Estimated by a model fitted to DFT

Fm-3m PrH2(110) on P21/c MoO2(010) by estimated r2SCAN+rVV10 -> work per unit area to separate the interface into two free surfaces 2.24 J/m²
MoO$_{2}$ (100) [P4$_{2}$/mnm] on CuAlSe$_{2}$ (103) [I$\bar{4}$2d] by estimated r2SCAN+rVV10 (remark: this method failed a lab check: work of separation) -> work per unit area to separate the interface into two free surfaces 1.41 J/m²
Fd-3m NdMg2(111) on 4H SiC(0001)B by estimated r2SCAN+rVV10 (remark: this method failed a lab check: work of separation) -> work per unit area to separate the interface into two free surfaces 4.02 J/m²
Im-3m V(110) on P63mc CdSe(11-20) by estimated r2SCAN+rVV10 (remark: this method failed a lab check: work of separation) -> work per unit area to separate the interface into two free surfaces 2.23 J/m²
TiIr$_{3}$ (110) [Pm$\bar{3}$m] on W (111) [Im$\bar{3}$m] by estimated r2SCAN+rVV10 -> work per unit area to separate the interface into two free surfaces 6.52 J/m²
P4/mmm TaRu(101) on Pnma HfSi(110) by estimated r2SCAN+rVV10 -> work per unit area to separate the interface into two free surfaces 3.54 J/m²
YSi (111) [Cmcm] on Ag (110) [Fm$\bar{3}$m] by estimated r2SCAN+rVV10 -> work per unit area to separate the interface into two free surfaces 1.88 J/m²
PbF$_{2}$ (111) [Fm$\bar{3}$m] on SbI$_{3}$ (0001) [R$\bar{3}$] by estimated r2SCAN+rVV10 -> work per unit area to separate the interface into two free surfaces 0.29 J/m²
P4/nmm BiOBr(001) on I4mm Pb2ZrTiO6(100) [perovskite (110)] by estimated r2SCAN+rVV10 -> work per unit area to separate the interface into two free surfaces 0.35 J/m²
Ru (10$\bar{1}$1) [P6$_{3}$/mmc] on Ca$_{3}$PN (110) [Pm$\bar{3}$m] by estimated r2SCAN+rVV10 (remark: this method failed a lab check: work of separation) -> work per unit area to separate the interface into two free surfaces 1.41 J/m²
MoSi$_{2}$ (001) [I4/mmm] on CaTi$_{2}$O$_{4}$ (001) [Cmcm] by estimated r2SCAN+rVV10 -> work per unit area to separate the interface into two free surfaces 2.01 J/m²
Fm-3m Rb2SnCl6(100) on I-42d SiO2(100) by estimated r2SCAN+rVV10 -> work per unit area to separate the interface into two free surfaces 1.1 J/m²
CaAgAs (10$\bar{1}$0) [P$\bar{6}$2m] on CaIr$_{2}$P$_{2}$ (10$\bar{1}$0) [P3$_{2}$21] by estimated r2SCAN+rVV10 -> work per unit area to separate the interface into two free surfaces 1.86 J/m²
Ca$_{3}$SnO (110) [Pm$\bar{3}$m] on SnO$_{2}$ (110) [P4$_{2}$/mnm] by estimated r2SCAN+rVV10 -> work per unit area to separate the interface into two free surfaces 2.05 J/m²
ThSe (100) [Fm$\bar{3}$m] on CuFeO$_{2}$ (01$\bar{1}$2) [R$\bar{3}$m] by estimated r2SCAN+rVV10 (remark: this method failed a lab check: work of separation) -> work per unit area to separate the interface into two free surfaces 1.69 J/m²
Imma BaAg2(112) on Fm-3m YH2(110) by estimated r2SCAN+rVV10 -> work per unit area to separate the interface into two free surfaces 1.32 J/m²
W$_{2}$C (010) [Pbcn] on NdZn (110) [Pm$\bar{3}$m] by estimated r2SCAN+rVV10 -> work per unit area to separate the interface into two free surfaces 3.59 J/m²
Au (001) on TaSi$_{2}$ (11$\bar{2}$1) by estimated r2SCAN+rVV10 (remark: this method has passed no lab check, and failed one on pairs that react) -> reversible work per unit area to separate the interface into two free surfaces 2.76 J/m²
I4/mmm Pa(110) on I-4 Zr3Te(100) by estimated r2SCAN+rVV10 -> work per unit area to separate the interface into two free surfaces 3 J/m²
Pm-3m ScRh3(100) on I4mm Pb2ZrTiO6(100) [perovskite (110)] by estimated r2SCAN+rVV10 (remark: this method failed a lab check: work of separation) -> work per unit area to separate the interface into two free surfaces 2.37 J/m²
Fm-3m Co(111) on P42/nmc HfO2(001) by estimated r2SCAN+rVV10 (remark: this method failed a lab check: work of separation) -> work per unit area to separate the interface into two free surfaces 1.42 J/m²
LiZnP (110) [F$\bar{4}$3m] on Sr$_{2}$Ta$_{2}$O$_{7}$ (010) [Cmcm] by estimated r2SCAN+rVV10 -> work per unit area to separate the interface into two free surfaces 1 J/m²
Ge (110) [Fd$\bar{3}$m] on K$_{2}$Te (111) [Fm$\bar{3}$m] by estimated r2SCAN+rVV10 -> work per unit area to separate the interface into two free surfaces 0.33 J/m²